Estimated by a model fitted to DFT

crystal & space group & case & method & result \\
\hline
4H-silicon carbide & - & Ga$_{\mathrm{C}}$–F$_{\mathrm{i}}$ & ML-estimated HSE & E$_b$ (energy cost of separating the pair) for Ga$_{\mathrm{C}}^{+1}$ + F$_{\mathrm{i}}^{+1}$ → (Ga$_{\mathrm{C}}$–F$_{\mathrm{i}}$)$^{+2}$ 1.43 eV \\
monoclinic HfO2 & P21/c & Ag on Hf's site next to F on O's site & surrogate HSE & E$_b$ (energy cost of separating the pair) for Ag$_{\mathrm{Hf}}^{0}$ + F$_{\mathrm{O}}^{+1}$ → (Ag$_{\mathrm{Hf}}$–F$_{\mathrm{O}}$)$^{+1}$ 0.55 eV \\